Estimated by a model fitted to DFT

cubic carbon(111)/cubic potassium chloride (110) interface; estimated r²SCAN+rVV10; work of separation: 0.19 J/m²
lanthanum(111)/Mo-terminated trimolybdenum silicide (110); estimated r²SCAN+rVV10 (remark: this method has passed no lab check, and failed one on pairs that react); work of separation: 3.2 J/m²
hexagonal technetium(10-10)/orthorhombic Pd7Se4(100) interface; estimated r²SCAN+rVV10; work of separation: 3.39 J/m²
hexagonal Zr5Ge3(0001)/orthorhombic Ag2BaSnS4(100) interface; estimated r²SCAN+rVV10 (remark: this method failed a lab check: work of separation); work of separation: 2.34 J/m²
Be(0001) on PtSi(011) (MnP structure); estimated r²SCAN+rVV10 (remark: this method has passed no lab check, and failed one on pairs that react); work of separation: 2.13 J/m²
cubic tantalum carbide (100)/tetragonal calcium hydride iodide (001) interface; estimated r²SCAN+rVV10 (remark: this method failed a lab check: work of separation); work of separation: 0.36 J/m²
P42/mnm MoO2(101) on P-3m1 SrMg2Sb2(10-11); estimated r²SCAN+rVV10 (remark: this method failed a lab check: work of separation); work of separation: 1.34 J/m²
cubic iridium(100)/fcc aluminum(100) interface; estimated r²SCAN+rVV10; work of separation: 6.62 J/m²
rock-salt mercury polonide (100)/cubic scandium arsenide (100) interface; estimated r²SCAN+rVV10; work of separation: 0.78 J/m²
orthorhombic calcium bromide (110)/cubic ScPtSb(110) interface; estimated r²SCAN+rVV10; work of separation: 0.58 J/m²
B2 HoMg(100)/tetragonal Y2BiO2(101) interface; estimated r²SCAN+rVV10; work of separation: 2.27 J/m²
I-4 Cu2ZnSnS4(001) on R-3c InF3(10-14); estimated r²SCAN+rVV10; work of separation: 1.01 J/m²